All results below come from a machine-learned surrogate that estimates what the named method would give; none is a calculation or measurement. Some random noise has been added.

Applied to the (Se_Si–Tiᵢ) defect complex in diamond cubic silicon (Fd3̄m, No. 227), ML-predicted HSE06 gives the binding energy (positive if they attract) (between neutral defects) as 0.6 eV.
In ML-predicted HSE06, the association energy for neutral defects (energy cost of separating the pair) associated with a vacancy of Ti next to interstitial Pt in tetragonal SrTiO3 (I4/mcm) is 8.67 eV.
Note that the ML-predicted r2SCAN separation energy per unit area (after relaxation, impurity kept on the side that minimizes the energy) for an overlayer of In(101) on YAlO$_{3}$(100) with 1.2e15 atoms/cm² of F at the buried interface (remark: not checked against measurements) is about 1.7 J m-2.
With the ML-predicted HSE06 functional, the interstitial binding energy (relative to the existing neutral cluster and a distant neutral interstitial, positive if bound) for H at an interstitial site bound to the dopant-decorated vacancy Si4V in diamond-cubic Ge (Fd-3m) works out to 1.7 eV.
Based on ML-predicted r2SCAN, the interfacial dopant segregation energy for Se occupying one Ge site at the Cr/Ge(111) interface (remark: an idealized interface) is estimated at about -1.8 eV.
ML-predicted HSE06 | a pair made of a Ga vacancy defect and a La atom occupying a Ga lattice site in zinc-blende GaSb | binding energy (positive if they attract) (between neutral defects) | 1.4 eV
This section concerns a cluster of one Zn and two Be substituted next to a vacancy in diamond-cubic germanium (remark: all defects neutral), whose cumulative binding energy in ML-predicted HSE06 is 2.28 eV.
Note that the ML-predicted HSE06 binding energy of the complex (energy released on pairing) for neutral pair from neutral constituents for a complex of a calcium atom occupying a silicon lattice site and a cadmium atom occupying a germanium lattice site in zinc blende SiGe (F-43m, chemically ordered alloy) is 1.7 eV.
[ML-predicted HSE06] The neutral binding energy (referenced to the two isolated neutral defects, positive if pairing is favoured) for the Zn-on-Te substitution adjacent to the Mn adatom in 1L MoTe$_{2}$ is 1.5 eV.
Property: E_bind (neutral pair from neutral constituents, energy released on pairing); system: the Nb_{i}–Ni_{i} complex in zincblende SiGe (F-43m, ordered arrangement of the alloy atoms); ML-predicted HSE06 value: 1.1 eV.
